Estimates from a network trained on simulations for known or invented materials

When ScCo in contact with Ga₂AsSb(110) is calculated with ML-r²SCAN with HSE06 band edges (remark: this method failed a lab check), the Schottky barrier height for electrons is -0.1 eV.
When YB₁₂ in contact with Ge(110) is calculated with ML-r²SCAN with HSE06 band edges (remark: this method failed a lab check), the Schottky barrier height for electrons is 0.5 eV.
We ran ML-r²SCAN with HSE06 band edges on V₃Pd in contact with 3C-SiC(100) (remark: this method failed a lab check) and found that its Schottky barrier height for electrons is 0.3 eV.
We ran ML-r²SCAN with HSE06 band edges on Ta₂C in contact with CdSe(000-1) (remark: this method failed a lab check) and found that its Schottky barrier height for electrons is 0.0 eV.
We ran ML-r²SCAN with HSE06 band edges on HfIr₃ in contact with ZnO(0001) (remark: this method failed a lab check) and found that its Schottky barrier height for electrons is -0.7 eV.
When Ti₂N in contact with GaSb(110) is calculated with ML-r²SCAN with HSE06 band edges (remark: this method failed a lab check), the Schottky barrier height for electrons is 0.3 eV.
We ran ML-r²SCAN with HSE06 band edges on Ti3Ir on Ge(001) (remark: this method failed a lab check) and found that its Schottky barrier height for electrons is 0.4 eV.
When Mg₂La in contact with Ge(110) is calculated with ML-r²SCAN with HSE06 band edges (remark: this method failed a lab check), the Schottky barrier height for electrons is 0.6 eV.
We ran ML-r²SCAN with HSE06 band edges on LaGe in contact with 4H-SiC(0001) (remark: this method failed a lab check) and found that its Schottky barrier height for electrons is 1.0 eV.
When YAu in contact with 3C-SiC(110) is calculated with ML-r²SCAN with HSE06 band edges (remark: this method failed a lab check), the Schottky barrier height for electrons is 0.7 eV.
When Mo₂B in contact with AlGaAs₂(110) is calculated with ML-r²SCAN with HSE06 band edges (remark: this method failed a lab check), the Schottky barrier height for electrons is 0.7 eV.
When ZrNi₂Ga in contact with GaAs(100) is calculated with ML-r²SCAN with HSE06 band edges (remark: this method failed a lab check), the Schottky barrier height for electrons is 0.5 eV.